Estimated by a model fitted to DFT

| formula | functional | remark | work of separation [J/m²] |
|---|---|---|---|
| CoAl(110)/V-ended V3Si(111) interface | ML-r²SCAN+rVV10 | this method has passed no lab check, and failed one on pairs that react | 3.98 |
| CuZn(110)/ZnTiO3(10−14) interface | ML-r²SCAN+rVV10 | this method failed a lab check: a work of adhesion's change between two substrates | 1.03 |
| LaYO3(100)/tetragonal PbTiO3(100) | ML-r²SCAN+rVV10 | - | 1.89 |
| TiAl3(001)/HfTe3(001) | ML-r²SCAN+rVV10 | - | 1.66 |
| Rh(001)/Mo2B(101) interface | ML-r²SCAN+rVV10 | this method has passed no lab check, and failed one on pairs that react | 5.65 |
| Sr(111)/tetragonal zirconia-type ZrO2(001) interface | ML-r²SCAN+rVV10 | this method failed a lab check: a work of adhesion's change between two substrates | 1.38 |
| AlInP2(001) [zincblende (100)]/K2Te(110) | ML-r²SCAN+rVV10 | - | 0.81 |
| TiAl3(001)/Co2Si(001) | ML-r²SCAN+rVV10 | - | 4.06 |
| AgYTe2(101)/TiO2(100) [P42/mnm] | ML-r²SCAN+rVV10 | - | 0.71 |
| β-W(100)/Bi12SiO20(100) | ML-r²SCAN+rVV10 | this method failed a lab check: work of separation | 2.79 |
| Ni3Sn4(100)/Ru5Si3(010) | ML-r²SCAN+rVV10 | - | 3.65 |
| AuSn4(010)/Ni3P(110) | ML-r²SCAN+rVV10 | - | 1.78 |